Q: What does ML-DFT-r2SCAN give for crystalline Ti3VN4 on top of a-HfSiO4 (remark: a learned potential made the glass)?
A: The unrelaxed work of separation is 1.0 J/m².

Q: What does ML-DFT-r2SCAN give for crystalline Zr3Hf on top of a-ZrO2 (remark: a learned potential made the glass)?
A: The unrelaxed work of separation is 4.4 J/m².

Task: estimate the ML-DFT-r2SCAN result for largely disordered RuZr on top of a-Al2O3 (remark: a learned potential made the glass).
Answer: unrelaxed work of separation 3.8 J/m²

Task: estimate the ML-DFT-r2SCAN result for Mg3Cu on amorphous ZrO2 with 4.5 O/nm² between them (remark: a learned potential made the glass).
Answer: unrelaxed work of separation 3.4 J/m²

Q: What does ML-DFT-r2SCAN give for LaSr on top of a-Al2O3, with 4.5 O/nm² at the interface (remark: a learned potential made the glass)?
A: The unrelaxed work of separation is 2.7 J/m².

Task: estimate the ML-DFT-r2SCAN result for crystalline CuTc on amorphous HfO2 (remark: a learned potential made the glass).
Answer: unrelaxed work of separation 1.7 J/m²

Q: What does ML-DFT-r2SCAN give for crystalline NiZr on amorphous ZrO2 (remark: a learned potential made the glass)?
A: The unrelaxed work of separation is 4.0 J/m².

Q: What does ML-DFT-r2SCAN give for BiTi on top of a-HfO2 (remark: a learned potential made the glass)?
A: The unrelaxed work of separation is 1.2 J/m².

Q: What does ML-DFT-r2SCAN give for crystalline Ti3ZrC4 on top of a-Al2O3 (remark: a learned potential made the glass)?
A: The unrelaxed work of separation is 1.5 J/m².

Q: What does ML-DFT-r2SCAN give for crystalline Mo3Ru on top of a-Al2O3 (remark: a learned potential made the glass)?
A: The unrelaxed work of separation is 2.3 J/m².

Task: estimate the ML-DFT-r2SCAN result for crystalline SbRu on top of a-ZrO2 (remark: a learned potential made the glass).
Answer: unrelaxed work of separation 0.4 J/m²

Q: What does ML-DFT-r2SCAN give for crystalline Al3TaN4 on amorphous Al2O3 (remark: a learned potential made the glass)?
A: The unrelaxed work of separation is 2.3 J/m².

Q: What does ML-DFT-r2SCAN give for crystalline AlV on top of a-ZrO2, with 4.5 O/nm² at the interface (remark: a learned potential made the glass)?
A: The unrelaxed work of separation is 2.8 J/m².

Q: What does ML-DFT-r2SCAN give for crystalline Ga3Pt on amorphous Al2O3 (remark: a learned potential made the glass)?
A: The unrelaxed work of separation is 0.8 J/m².

Task: estimate the ML-DFT-r2SCAN result for Tl on amorphous HfSiO4 (remark: a learned potential made the glass).
Answer: unrelaxed work of separation 0.2 J/m²

Q: What does ML-DFT-r2SCAN give for TiMn on top of a-HfO2 (remark: a learned potential made the glass)?
A: The unrelaxed work of separation is 3.6 J/m².

Q: What does ML-DFT-r2SCAN give for SbSr on top of a-Al2O3 (remark: a learned potential made the glass)?
A: The unrelaxed work of separation is 1.5 J/m².

Q: What does ML-DFT-r2SCAN give for Ir3Hf on amorphous HfO2 with 4.5 O/nm² between them (remark: a learned potential made the glass)?
A: The unrelaxed work of separation is 3.7 J/m².

Task: estimate the ML-DFT-r2SCAN result for crystalline Ta3HfN4 on top of a-HfO2, with 4.5 O/nm² at the interface (remark: a learned potential made the glass).
Answer: unrelaxed work of separation 4.9 J/m²

Q: What does ML-DFT-r2SCAN give for crystalline HfNb on amorphous Al2O3 with 4.5 O/nm² between them (remark: a learned potential made the glass)?
A: The unrelaxed work of separation is 2.6 J/m².

Q: What does ML-DFT-r2SCAN give for largely disordered PtZn on top of a-ZrO2, with 7 O/nm² at the interface (remark: a learned potential made the glass)?
A: The unrelaxed work of separation is 3.5 J/m².

Task: estimate the ML-DFT-r2SCAN result for crystalline Ru3Al on top of a-ZrO2, with 2 O/nm² at the interface (remark: a learned potential made the glass).
Answer: unrelaxed work of separation 2.2 J/m²

Task: estimate the ML-DFT-r2SCAN result for Re3Ti on top of a-ZrO2 (remark: a learned potential made the glass).
Answer: unrelaxed work of separation 3.6 J/m²

Q: What does ML-DFT-r2SCAN give for crystalline Zr3Mo on top of a-Al2O3 (remark: a learned potential made the glass)?
A: The unrelaxed work of separation is 3.8 J/m².